Estimated by a model fitted to DFT

ML-HSE06 run on 4H-SiC, substitutional Sc on the Si site adjacent to a single H interstitial finished: energy released by the reaction Sc_Si(-1) + H_i(-1) → Sc_Si–H_i(-2) = -0.02 eV